Estimates, from a fitted model

Columns: ML-estimated bulk modulus [GPa]; ML-estimated volume per atom [Å^3]; ML-estimated room-temperature thermal conductivity [W/(m K)]; ML-estimated Young's modulus [gigapascals]
Pb2.25Cu0.75N: 53 20.8 7.7 48.9
NbGaMoC: 200 13.53 21 273
Ba0.92Ni4Sb5.2Sn6.8: 80 23.0 17 110
NbO0.0578C0.9062: 290 11.24 37 441
O7Sc2Ti2: 200 11.09 3.2 258
BaHg13: 33 25.0 10 28.6
KNi2P2 [I4/mmm]: 45 18.51 18 67
O6PbTi2: 180 11.61 6.0 209
B2C2Yb: 130 10.11 35 237
Y3BiTe6: 42 32.2 0.9 59
O12Sc2Si3Sr3: 140 12.32 4.2 197
Mg0.9652La0.0097Al0.102Si0.922O2.974: 150 10.26 6.3 215
Re0.9Pd0.1: 350 14.67 45 473
Ba0.42Ni4Sb3.39Sn8.61: 80 22.2 24 105
SrMo2Cl10O4: 13 24.8 0.9 17.6
BNa5O11Re2: 42 12.92 1.5 54
AlC4GeNb6: 210 13.24 15 307
Hg3Sb1.99Te0.01: 40 27.6 4.3 29.7
EuPd3B0.4656C0.0144: 130 16.36 16 111
O4TeZn: 160 11.24 11 191
GeS4Se4Si2Zn2: 39 23.4 1.4 55
HfMnCl6: 16 26.3 1.3 24.8
Ba5P10Rh2: 55 24.4 2.2 71
Sr0.5Ba0.5GeO3: 77 15.36 2.0 102